Estimates for ideal, clean interfaces

We ran estimated r2SCAN+rVV10 on ThRh$_{3}$(111) deposited on Cu$_{3}$Al(100) and found that its work per unit area to separate the interface into two free surfaces is 3.56 J/m^2.

When nickel monoboride (110) deposited on niobium diboride (0001) is calculated with estimated r2SCAN+rVV10, the work per unit area to separate the interface into two free surfaces is 5.01 J/m^2.

When dinickel silicide (001) deposited on hexagonal molybdenum disulfide (0001) is calculated with estimated r2SCAN+rVV10 (remark: this method failed a lab check: work of separation), the work per unit area to separate the interface into two free surfaces is 0.99 J/m^2.

We ran estimated r2SCAN+rVV10 on cubic lanthanum(100) deposited on niobium diarsenide (20-1) and found that its work per unit area to separate the interface into two free surfaces is 2.93 J/m^2.

We ran estimated r2SCAN+rVV10 on MgAl$_{2}$Se$_{4}$(0001) deposited on calcium orthogermanate (100) and found that its work per unit area to separate the interface into two free surfaces is 0.31 J/m^2.

When palladium monotelluride (10-10) deposited on titanium dioxide (100) (P4$_{2}$/mnm) is calculated with estimated r2SCAN+rVV10 (remark: this method failed a lab check: work of separation), the work per unit area to separate the interface into two free surfaces is 0.22 J/m^2.

We ran estimated r2SCAN+rVV10 on yttrium phosphide (100) deposited on diiridium phosphide (100) and found that its work per unit area to separate the interface into two free surfaces is 4.04 J/m^2.

When titanium diselenide (0001) deposited on indium(101) is calculated with estimated r2SCAN+rVV10, the work per unit area to separate the interface into two free surfaces is 0.62 J/m^2.

We ran estimated r2SCAN+rVV10 on titanium cobalt antimonide (100) deposited on bismuth oxybromide (001) and found that its work per unit area to separate the interface into two free surfaces is 0.88 J/m^2.

When platinum(111)/magnesium carbonate (10−14) (calcite structure) is calculated with estimated r2SCAN+rVV10 (remark: this method failed a lab check: a work of adhesion's change between two substrates), the reversible work per unit area to separate the interface into two free surfaces is 0.57 J/m^2.

When tetraindium triselenide (100) deposited on Rb$_{2}$HgO$_{2}$(101) is calculated with estimated r2SCAN+rVV10, the work per unit area to separate the interface into two free surfaces is 0.74 J/m^2.

We ran estimated r2SCAN+rVV10 on yttrium dititanate (110) deposited on titanium cobalt antimonide (110) and found that its work per unit area to separate the interface into two free surfaces is 1.27 J/m^2.

When ThGe(100) deposited on cubic hafnium oxide (110) is calculated with estimated r2SCAN+rVV10 (remark: this method failed a lab check: work of separation), the work per unit area to separate the interface into two free surfaces is 1.35 J/m^2.

When silver(111) deposited on titanium trialuminide (101) is calculated with estimated r2SCAN+rVV10, the work per unit area to separate the interface into two free surfaces is 2.48 J/m^2.

When Ta$_{5}$B$_{6}$(010) deposited on yttrium dititanate (100) is calculated with estimated r2SCAN+rVV10 (remark: this method failed a lab check: work of separation), the work per unit area to separate the interface into two free surfaces is 1.38 J/m^2.

When Pm-3m UO3(110) on F-43m BAs(110) is calculated with estimated r2SCAN+rVV10, the work per unit area to separate the interface into two free surfaces is 1.41 J/m^2.

When MgAg(110) deposited on scandium(III) sulfide (001) is calculated with estimated r2SCAN+rVV10 (remark: this method failed a lab check: work of separation), the work per unit area to separate the interface into two free surfaces is 0.91 J/m^2.

We ran estimated r2SCAN+rVV10 on cerium(111)/molybdenum disilicide (001) (molybdenum disilicide structure) (remark: this method has passed no lab check, and failed one on pairs that react) and found that its reversible work per unit area to separate the interface into two free surfaces is 3.24 J/m^2.

When ThGe(100) deposited on TmNiSb(110) is calculated with estimated r2SCAN+rVV10 (remark: this method failed a lab check: work of separation), the work per unit area to separate the interface into two free surfaces is 1.94 J/m^2.

We ran estimated r2SCAN+rVV10 on P63/mmc WB2(0001) on Fm-3m Li3Sb(111) (remark: this method failed a lab check: work of separation) and found that its work per unit area to separate the interface into two free surfaces is 1.74 J/m^2.

We ran estimated r2SCAN+rVV10 on NbPd$_{3}$(101) deposited on disilicon dinitride oxide (100) (remark: this method failed a lab check: work of separation) and found that its work per unit area to separate the interface into two free surfaces is 3.19 J/m^2.

When Nb$_{5}$Se$_{4}$(100) deposited on hafnium nitride (100) is calculated with estimated r2SCAN+rVV10, the work per unit area to separate the interface into two free surfaces is 0.89 J/m^2.

We ran estimated r2SCAN+rVV10 on cobalt chromite (110) deposited on AlInAs$_{2}$(100) [zincblende (110)] and found that its work per unit area to separate the interface into two free surfaces is 1.96 J/m^2.

We ran estimated r2SCAN+rVV10 on titanium silicon carbide (0001) deposited on barium hydride (001) (remark: this method failed a lab check: work of separation) and found that its work per unit area to separate the interface into two free surfaces is 1.84 J/m^2.

We ran estimated r2SCAN+rVV10 on Zr$_{2}$InN(0001) deposited on LiAlSi(110) (remark: this method failed a lab check: work of separation) and found that its work per unit area to separate the interface into two free surfaces is 2.93 J/m^2.

When P42/mnm IrO2(100) on Fm-3m HfC(100) is calculated with estimated r2SCAN+rVV10, the work per unit area to separate the interface into two free surfaces is 2.48 J/m^2.

When trinickel boride (010) deposited on beryllium(0001) is calculated with estimated r2SCAN+rVV10, the work per unit area to separate the interface into two free surfaces is 4.74 J/m^2.

We ran estimated r2SCAN+rVV10 on NbAu$_{2}$(10-11) deposited on TbZn(110) and found that its work per unit area to separate the interface into two free surfaces is 3.04 J/m^2.

We ran estimated r2SCAN+rVV10 on Nb$_{3}$Au(110) deposited on copper gallium telluride (110) (remark: this method failed a lab check: work of separation) and found that its work per unit area to separate the interface into two free surfaces is 2.62 J/m^2.

We ran estimated r2SCAN+rVV10 on iridium(111) deposited on hexagonal cadmium sulfide (0001)B (remark: this method failed a lab check: work of separation) and found that its work per unit area to separate the interface into two free surfaces is 2.16 J/m^2.

When lanthanum monosulfide (100) deposited on tantalum carbide (100) is calculated with estimated r2SCAN+rVV10, the work per unit area to separate the interface into two free surfaces is 1.28 J/m^2.

We ran estimated r2SCAN+rVV10 on titanium(10-11) deposited on yttrium phosphide (100) and found that its work per unit area to separate the interface into two free surfaces is 2.54 J/m^2.